These calculated values have been blurred a little, so none is exact

formula  space group  system  theory  remark  result
cubic CdTe  -  Cl on Te's site next to Cl on Te's site  approximate HSE06  the host may rearrange around Cl_Te–Cl_Te(0)  binding energy (positive if they attract) (Cl_Te(+1) + Cl_Te(+1) + 2 e⁻ → Cl_Te–Cl_Te(0)) -0.07 eV
4H-SiC  -  Al on Si's site next to a vacancy of C  approximate HSE06  -  binding energy (positive if they attract) (between neutral defects) 3.43 eV
Hf0.5Zr0.5O2 in hafnia's polar orthorhombic form, with Hf and Zr in alternate (001) planes  -  La_Zr substitutional defect as a nearest neighbour of the Si-on-Hf substitution  approximate HSE06  -  0/-1 ionization level above the VBM 1.65 eV
monoclinic HfO2  -  Ba on Hf's site next to interstitial Li  approximate HSE06  -  fixed-charge binding energy for Ba_Hf(-2) + Li_i(+1) → Ba_Hf–Li_i(-1) 0.84 eV
θ-Al2O3  -  Hf at a site normally held by Al with Si occupying one Al site as its nearest neighbour  approximate HSE06  -  neutral binding energy 1.08 eV
2H-MoS2  P63/mmc  Nb-on-Mo substitution paired with the C_S substitutional defect at nearest-neighbour distance  approximate HSE06  -  binding energy associated with C_S(0) + Nb_Mo(-1) → C_S–Nb_Mo(-1) -0.47 eV
InGaZnO4  P2/m  Hf_In-V_Ga pair, an ordered alloy  approximate HSE06  Hf_In–v_Ga can rearrange into a lower defect; v_Ga can rearrange into a lower defect  binding energy (attraction positive) for Hf_In(+1) + v_Ga(-3) → Hf_In–v_Ga(-2) 1.14 eV
anatase TiO2  -  Mg in place of one Ti atom paired with Nb substituting for Ti  approximate HSE06  the host may rearrange around Mg_Ti–Nb_Ti(+1)  binding energy (positive if they attract) (Mg_Ti(0) + Nb_Ti(+1) → Mg_Ti–Nb_Ti(+1)) 0.24 eV
GeO2  -  interstitial N atoms [-1], α-quartz  approximate HSE06  -  migration barrier (in all three dimensions) 1.65 eV
h-BN  -  nearest-neighbour pair of Al occupying one B site and substitutional N on the B site  approximate HSE06  -  neutral binding energy 0.55 eV
monoclinic ZrO2  -  lanthanum in place of one zirconium atom next to a magnesium atom occupying a zirconium site  approximate HSE06  the host may rearrange around La_Zr–Mg_Zr(-1)  binding energy of the -1 complex 0.68 eV
zircon-type ZrSiO4  -  nearest-neighbour pair of the N-on-O substitution and the Al_Si substitutional defect  approximate HSE06  Al_Si–N_O(+6) has rearranged away from the named sites; Al_Si–N_O(+6) may not be converged; Al_Si–N_O(+4) has rearranged away from the named sites  +6/+4 thermodynamic level below the CBM 5.47 eV
fcc Cu  -  Zr(Cu) diffusing via V(Cu)  approximate r2SCAN  -  migration barrier (in all three dimensions) 0.74 eV
ZnTe  F-43m  nitrogen at a tellurium site beside substitutional aluminum on the zinc sublattice  approximate HSE06  -  binding energy of the neutral pair 3.49 eV
C  Fd-3m  vacant carbon site paired with a vacancy on the carbon site  approximate HSE06  -  location of ε(+2/+1) above the valence band edge 0.36 eV
rock-salt MgO  -  Sc_Mg-V_O pair  approximate HSE06  at or just beyond a band edge in HSE06  energy of the 0/-1 transition below the conduction band bottom -0.07 eV